Estimates from a network trained on simulations for possibly hypothetical materials (not simulated directly).

[ML-DFT-r2SCAN] Sc3Ga4Ge2 (P-62m, No. 189): predicted band gap = 0.00 eV